cubic O₃NbN₄ (Pm-3m), point defect V_O⁰, oxygen-rich environment
functional: ML-r²SCAN
unrelaxed formation energy: 3.9 eV

Ca5Ag3 (I4/mcm), neutral Ca vacancy, Ca-rich
functional: ML-r²SCAN
unrelaxed formation energy: 1.5 eV

P2O5 (C2/m), neutral P vacancy, P-rich
functional: ML-r2SCAN+rVV10
unrelaxed formation energy: 16 eV

rhombohedral Np₂AlN (neptunium aluminum nitride) (R3m), point defect V_Np⁰, neptunium-rich environment
functional: ML-r²SCAN
unrelaxed formation energy: 2.8 eV

cubic intermetallic CuIr₃ (Pm-3m), point defect V_Cu⁰, copper-rich environment
functional: ML-r²SCAN
unrelaxed formation energy: 1.5 eV

tetragonal In₃TlP₄ (indium thallium phosphide) (I4mm), point defect V_Tl⁰, thallium-rich environment
functional: ML-r²SCAN
unrelaxed formation energy: 3.0 eV

tetragonal intermetallic YCo₂Sn₂Ti (I4/mmm), point defect V_Co⁰, cobalt-rich environment
functional: ML-r²SCAN
unrelaxed formation energy: 0.7 eV

tetragonal intermetallic La₄MgPd₅ (P4/mmm), point defect V_Mg⁰, magnesium-rich environment
functional: ML-r²SCAN
unrelaxed formation energy: 2.0 eV

tetragonal CaCu₂As₂ (calcium copper arsenide) (I4/mmm), point defect V_As⁰, arsenic-rich environment
functional: ML-r²SCAN
unrelaxed formation energy: 1.1 eV

monoclinic Sc₆InS₅ (scandium indium sulfide) (C2/m), point defect V_Sc⁰, scandium-rich environment
functional: ML-r²SCAN
unrelaxed formation energy: 1.7 eV

orthorhombic TiNiAs (titanium nickel arsenide) (Pnma), point defect V_Ni⁰, nickel-rich environment
functional: ML-r²SCAN
unrelaxed formation energy: 0.7 eV

rhombohedral intermetallic Sc₄TaCu₂Ru (R-3m), point defect V_Ru⁰, ruthenium-rich environment
functional: ML-r²SCAN
unrelaxed formation energy: 2.5 eV